Estimates for ideal, clean interfaces

ilmenite-type CaSnO3(0001) with an YScO3(110) overlayer by ML-predicted r2SCAN+rVV10 → work of separation 1.68 J/m²
KZnF3(110) with a Nb3Se4(10-10) overlayer by ML-predicted r2SCAN+rVV10 (remark: this method failed a lab check: work of separation) → work of separation 0.95 J/m²
ZnSiAs2(101) with a Fe(110) overlayer by ML-predicted r2SCAN+rVV10 (remark: this method failed a lab check: work of separation) → work of separation 1.99 J/m²
Fd-3m ZrW2(100) on Fm-3m Cs2TeBr6(100) by ML-predicted r2SCAN+rVV10 (remark: this method failed a lab check: work of separation) → work of separation 0.68 J/m²
Fd-3m LaRh2(111) on P4/mmm MnAl(001) by ML-predicted r2SCAN+rVV10 → work of separation 3.04 J/m²
ZnGa2Se4(001) with a Ni(100) overlayer by ML-predicted r2SCAN+rVV10 (remark: this method failed a lab check: work of separation) → work of separation 2.26 J/m²
Al6Ge5(10-11) with a B13C2(01-12) overlayer by ML-predicted r2SCAN+rVV10 (remark: this method failed a lab check: work of separation) → work of separation 3 J/m²
P63/mmc Cr2AlC(0001) on Pm-3m VTc(110) by ML-predicted r2SCAN+rVV10 → work of separation 5.98 J/m²
hexagonal ZnS(10-10) with a ScPt3(100) overlayer by ML-predicted r2SCAN+rVV10 (remark: this method failed a lab check: work of separation) → work of separation 1.64 J/m²
Pt2B(10-10) with a PrH2(111) overlayer by ML-predicted r2SCAN+rVV10 → work of separation 2.74 J/m²
TiSi(210) with a Mo2C(010) overlayer by ML-predicted r2SCAN+rVV10 → work of separation 4.12 J/m²
Ru5Si3(010) with a Zr5Te4(100) overlayer by ML-predicted r2SCAN+rVV10 → work of separation 2.14 J/m²
CsF(110) with a DyH2(110) overlayer by ML-predicted r2SCAN+rVV10 (remark: this method failed a lab check: work of separation) → work of separation 0.54 J/m²
CaMg2As2(0001) with a TmMg(100) overlayer by ML-predicted r2SCAN+rVV10 (remark: this method failed a lab check: work of separation) → work of separation 1.48 J/m²
TiSe(10-10) with a ZrNi3(10-10) overlayer by ML-predicted r2SCAN+rVV10 → work of separation 2.38 J/m²
monoclinic ZrO2(11-1) with a TaTe4(100) overlayer by ML-predicted r2SCAN+rVV10 (remark: this method failed a lab check: work of separation) → work of separation 0.41 J/m²